Estimates for ideal, clean interfaces

- hafnium monosilicide (001) on top of RbSmO2 (0001): estimated r2SCAN+rVV10 (remark: this method failed a lab check: work of separation) W_sep 0.3 J/m^2
- niobium diselenide (0001) on top of ilmenite-type calcium stannate (0001): estimated r2SCAN+rVV10 (remark: this method failed a lab check: work of separation) W_sep 0.49 J/m^2
- niobium monoxide (110) on top of SnF3 (110): estimated r2SCAN+rVV10 (remark: this method failed a lab check: work of separation) W_sep 2.23 J/m^2
- Fm-3m Ir(111) on Fm-3m Pb(110): estimated r2SCAN+rVV10 W_sep 2.49 J/m^2
- titanium dioxide (100) [P42/mnm] on top of silicon carbide (110) [F-43m]: estimated r2SCAN+rVV10 W_sep 1.6 J/m^2
- Pm-3m KMnF3(100) on Pnnm CaCl2(010): estimated r2SCAN+rVV10 W_sep 0.64 J/m^2
- nickel (111) coating on zirconium monosilicide (111): estimated r2SCAN+rVV10 (remark: this method has passed no lab check, and failed one on pairs that react) W_sep 3.78 J/m^2
- calcium (110) on top of thorium mononitride (111): estimated r2SCAN+rVV10 W_sep 1.84 J/m^2
- Nb4N5 (100) on top of Ba2Nb5O9 (001): estimated r2SCAN+rVV10 W_sep 1.76 J/m^2
- cuprous oxide (110) on top of platinum(II) sulfide (101): estimated r2SCAN+rVV10 W_sep 1.41 J/m^2
- P-3m1 NiTe2(0001) on Fm-3m Pd(111): estimated r2SCAN+rVV10 W_sep 2.29 J/m^2
- LaOS (201) on top of potassium lanthanum sulfide (10-14): estimated r2SCAN+rVV10 W_sep 0.71 J/m^2